{"formula": "Ru₉Ba₂", "sg": "R3̄c, #167", "xc": "ML-r2SCAN, from the Fermi surface", "mean plasma energy ħω_p [eV]": 2.9}
{"formula": "Fe₄Mn₆Ta₈Pa", "sg": "I4mm, #107", "xc": "ML-r2SCAN meta-GGA", "intraband plasma frequency [eV]": 2.9}
{"formula": "AuReSr₂N", "sg": "P4/mmm, #123", "xc": "ML-r2SCAN meta-GGA", "intraband plasma frequency [eV]": 4.5}
{"formula": "ZrScCSe", "sg": "P6₃mc, #186", "xc": "ML-r2SCAN meta-GGA", "intraband plasma frequency [eV]": 3.5}
{"formula": "Al₃Ca", "sg": "Pm3̄m, #221", "xc": "ML-r2SCAN meta-GGA", "intraband plasma frequency [eV]": 6.6}
{"formula": "In₄AgPtSr₂", "sg": "Amm2, #38", "xc": "ML-r2SCAN meta-GGA", "intraband plasma frequency [eV]": 4.1}
{"formula": "LaCa2Ga2", "sg": "P4/mbm", "xc": "ML-r2SCAN meta-GGA", "intraband plasma frequency [eV]": 2.6}
{"formula": "Al₂Mg₂Cu₅", "sg": "C2/m, #12", "xc": "ML-r2SCAN meta-GGA", "intraband plasma frequency [eV]": 6.7}
{"formula": "Al₄ZnFe₃", "sg": "P4/mmm, #123", "xc": "ML-r2SCAN meta-GGA", "intraband plasma frequency [eV]": 2.8}
{"formula": "Ta₂TiCO₂", "sg": "Amm2, #38", "xc": "ML-r2SCAN meta-GGA", "intraband plasma frequency [eV]": 1.9}
{"formula": "PdPtGe2", "sg": "Pmc21", "xc": "ML-r2SCAN meta-GGA", "ħω_p (r²SCAN) [eV]": 4.6}
{"formula": "Ru₂Hf₂La", "sg": "I4/mmm, #139", "xc": "ML-r2SCAN, from the Fermi surface", "mean plasma energy ħω_p [eV]": 3.9}
{"formula": "BiONiSe₂", "sg": "P4/nmm, #129", "xc": "ML-r2SCAN meta-GGA", "intraband plasma frequency [eV]": 3.7}
{"formula": "Ir₂Ag₆TcZnMg₂", "sg": "P4/mbm, #127", "xc": "ML-r2SCAN meta-GGA", "intraband plasma frequency [eV]": 3.9}
{"formula": "La₈SiGeAu", "sg": "Pbam, #55", "xc": "ML-r2SCAN, from the Fermi surface", "mean plasma energy ħω_p [eV]": 1.8}
{"formula": "Co₈YP₂", "sg": "C2/m, #12", "xc": "ML-r2SCAN meta-GGA", "intraband plasma frequency [eV]": 2.9}